ML-r2SCAN+D3 gives amorphous S7Ga15Te78 (remark: a learned potential made the glass) a predicted energy gap excluding band tails of 0.90 eV.
an ML model of a learned potential predicts that amorphous Si0.58Ta0.33Y0.09O1.173N0.631 has a mass density ρm of 4.80 g/cc.